Task: estimate the ML-DFT-r2SCAN result for amorphous germanium-antimony-tellurium (11 at.% Ge, 8 at.% Sb and 81 at.% Te) (remark: a learned potential made the glass).
Answer: static k value 36

Q: What does ML-DFT-r2SCAN give for amorphous Y34.6Si3.1B1.6O60.6 (remark: a learned potential made the glass)?
A: The static k value is 17.